Estimated by a model fitted to DFT

At the surrogate hybrid DFT (HSE06) level, W on Hf's site next to a vacancy of Zr in HfZrO4 (space group Pc) (an ordered alloy) (remark: shallow levels aren't counted) shows a (+/2−) charge transition level above the VBM of 1.51 eV.